crystal  space group  functional  hole mass [m_e]
CuHg2BS4  I-42m  ML-r2SCAN+rVV10  1.00
Y2TiAl2Ga3S10  R-3m  ML-DFT-r2SCAN  5.2
Sr2Ca2MgPt2N6  C2/m  ML-DFT-r2SCAN  1.36
HfSn2CN2F10  P21/c  ML-DFT-r2SCAN  10.8
CsK2Sn2Br7  Imm2  ML-r2SCAN+rVV10  0.194
CuScSe2  Pnma  ML-r2SCAN+rVV10  0.66
NaPuF4  P4/mmm  ML-r2SCAN+U  27.4
In2TeS2  I41md  ML-r2SCAN+rVV10  2.17
Se14H12BF2NO2  Cc  ML-r2SCAN+rVV10  5.5
Tb3CrS6  P2/c  ML-DFT-r2SCAN  0.83
Mn5CrO8  C2/m  ML-r2SCAN+U  3.13
Bi3Am(GaO3)4  C2  ML-r2SCAN+U  16.4
CaScF5  C2/c  ML-DFT-r2SCAN  8.0
MnTi2O6  Fddd  ML-r2SCAN+U  2.43
LiGe2CuS4  P-31m  ML-DFT-r2SCAN  1.20
MgBi6Se3O21  P312  ML-DFT-r2SCAN  1.99